Estimates, from a fitted model

For each compound: ML-estimated characteristic Debye temperature [K]; ML-estimated incompressibility [GPa]; ML-estimated melting temperature T_m [K]; ML-estimated thermal conductivity [W/(m K)]
Pt0.1884Ti0.7536Fe1.902Mo0.156 (P6_3/mmc, No. 194), 430 192 1660 9.2
Y3Cu9(OH)19F8, 441 67 936 2.21
SrCuO, 334 77 1577 2.62
NdFeSb2, 249 74 1547 6.8
Fe5B3Ru2, 519 246 1666 15.7
Ir0.58Rh0.342Co0.018Se2, 238 114 1392 3.25
magnesium hexafluorosilicate, 507 26.4 916 6.6
YHo4, 188 40.2 1567 9.4
LaCr2Se2Br5, 183 29.0 1006 0.86
Ti0.4Fe0.6B1.97, 886 242 2155 30.7
GdCrSb, 245 64 1657 2.86
HoOs6, 305 292 2774 16.9
Ni4Rh3O10, 426 178 1426 6.6
MnNi1.33Cu0.67Sb, 243 107 1213 20.4
EuMnSb2, 206 39.0 1329 5.4
LaO2Pd, 328 123 1924 5.01
Na2Cu2As3, 234 40.4 876 8.8
HfPRh2, 308 214 2045 6.9
LaSi12Pt4, 326 152 1538 11.7
Nb3Eu, 196 103 1663 13.0
Mg2Cu2NiAs2Se2, 236 66 1168 3.01
LaNb4, 201 109 1791 13.4
ZrP1.34S0.66, 447 125 1726 8.1
Eu5S3, 206 40.4 1795 2.08